A machine-learned model estimated all of the following values to approximate the stated functional; they are not calculations or measurements. Some random noise has been added.

System: CuAu (101) bonded to Ti-terminated TiB2 (0001) with a sheet density of 1.1e15 S atoms per cm² in between (remark: this method has passed no lab check, and failed one on pairs that react); functional: ML-estimated r²SCAN+rVV10; relaxed adhesion energy (work per area to split the interface, minimized over which surface keeps the impurity): about 0.7 J m-2.
Method: ML-estimated DFT (r2SCAN); property: work of separation; structure: the TiN (001)/NiSi2 (110) interface with S impurities at 1.1e15 cm⁻² (remark: not checked against measurements); value: 0.6 J m-2.
For reference, the ML-estimated r²SCAN+rVV10 separation energy per unit area (after relaxation, impurity kept on the side that minimizes the energy) for an overlayer of Bi (0001) on MoSi2 (110) with Cr at a coverage of 0.43 ML at the buried interface (remark: this method has passed no lab check, and failed one on pairs that react) is 1.2 J m-2.
According to ML-estimated r²SCAN+rVV10, the work of adhesion (energy per area to part the interface into relaxed surfaces, leaving the impurity where the energy is lower) for the NiAl (110)-on-N-terminated ε-TaN-type TaN (11-21) interface carrying 7.1e14 atoms/cm² of Zr (remark: this method has passed no lab check, and failed one on pairs that react) equals about 2.71 J m-2.
Question: For Pd (111) on polar orthorhombic hafnia-type ZrO2 (210) with an amount of C equivalent to 0.94 ML trapped beneath the film (remark: not checked against measurements), what is the work of separation (relaxed separated slabs minus the joined interface, per unit area, with the impurity on its preferred side) in ML-estimated DFT (r2SCAN)? Answer: 0.21 J m-2.
In this work, the separation energy per unit area (after relaxation, impurity kept on the side that minimizes the energy) for Au (001) on CaMoO4 (001) with 12.0 atoms/nm² of F trapped beneath the film (remark: not checked against measurements) at the ML-estimated DFT (r2SCAN) level is about 0.51 J m-2.
[ML-estimated r²SCAN+rVV10] The relaxed adhesion energy (work per area to split the interface, minimized over which surface keeps the impurity) for the Cu (111)/HfGeO4 (001) interface after the addition of Cl at a coverage of 0.15 ML (remark: this method failed a lab check: a work of adhesion's change between two substrates) is 0.2 J m-2.
ML-estimated DFT (r2SCAN) predicts the relaxed work of separation for an overlayer of Au (001) on β-gallia-type Ga2O3 (010) with Al at a dose of 2.9e14 cm^-2 at the buried interface (remark: not checked against measurements) to be 1.87 J m-2.
For Pd (001) deposited over 11.0 B atoms per square nanometre on bixbyite-type In2O3 (110) (remark: this method failed a lab check: a work of adhesion's change between two substrates), ML-estimated r²SCAN+rVV10 gives the work of separation as about 2.1 J m-2.
The relaxed work of separation (impurity left on the energetically preferred surface) obtained with ML-estimated DFT (r2SCAN) for an interface holding N at 11.4 atoms per nm² between V (110) and Y2O3 (110) (remark: not checked against measurements) is about 0.6 J m-2.
As for CeO2 (111) covered first with 6.7 atoms of N per square nanometre and then with Pt (111) (remark: this method failed a lab check: a work of adhesion's change between two substrates), the relaxed film-substrate work of separation with ML-estimated r²SCAN+rVV10 comes out at 0.8 J m-2.
For OsB2 (210) covered first with 1.3e15 O atoms per square centimetre and then with Ir (111) (remark: this method has passed no lab check, and failed one on pairs that react), the work of adhesion (energy per area to part the interface into relaxed surfaces, leaving the impurity where the energy is lower) expected from ML-estimated r²SCAN+rVV10 is 0.86 J m-2.
ML-estimated r²SCAN+rVV10 | the Co (0001)-on-TaN-terminated Ta2N (-12-11) interface carrying P at an areal density of 6.9 nm^-2 (remark: this method has passed no lab check, and failed one on pairs that react) | work of separation | about 3.48 J m-2
According to ML-estimated DFT (r2SCAN), the relaxed interfacial work of separation for Tl (0001) in contact with KBr (001) across an interface containing 9.4 atoms/nm² of Mn (remark: not checked against measurements) equals 0.01 J m-2.
